Calculated results with some random noise added

Task: estimate the approximate HSE06 result for interstitial F next to interstitial F in bixbyite In2O3 (Ia-3) (remark: F_i–F_i can rearrange into a lower defect).
Answer: (-/2-) CTL below the CBM 1.33 eV

Task: estimate the approximate HSE06 result for the C(O)-W(Hf) associate in m-HfO2 (remark: the host may rearrange around C_O–W_Hf(+8); C_O–W_Hf(+8) may not be converged; the host may rearrange around C_O–W_Hf(+7); C_O–W_Hf(+7) may not be converged; C_O–W_Hf can rearrange into a lower defect).
Answer: (8+/7+) CTL below the CBM 4.58 eV

Q: What does approximate HSE06 give for the Al(Y)-V(O) associate in bixbyite Y2O3?
A: The (0/-) CTL below the CBM is 0.01 eV.

Task: estimate the approximate HSE06 result for N on O's site next to P on Si's site in HfSiO4 (I41/amd) (remark: N_O–P_Si(+5) may not be converged).
Answer: (5+/2+) CTL below the CBM 6.8 eV

Task: estimate the approximate HSE06 result for Mg on Si's site next to O on N's site in β-Si3N4 (P63/m) (remark: the host may rearrange around Mg_Si–O_N(-3)).
Answer: (-/3-) CTL below the CBM 0.49 eV

Q: What does approximate HSE06 give for the N(S)-V(S) associate in 2H-WS2 (P63/mmc) (remark: N_S–v_S(-2) has its parts in two layers)?
A: The (-/2-) CTL below the CBM is 0.48 eV.

Task: estimate the approximate HSE06 result for the S(O)-Li(i) associate in monoclinic Ga2O3.
Answer: (3+/+) CTL below the CBM 2.41 eV

Task: estimate the approximate HSE06 result for the V(Te)-V(Te) associate in zinc-blende ZnTe (remark: v_Te–v_Te can rearrange into a lower defect).
Answer: (4+/2+) CTL below the CBM 1.77 eV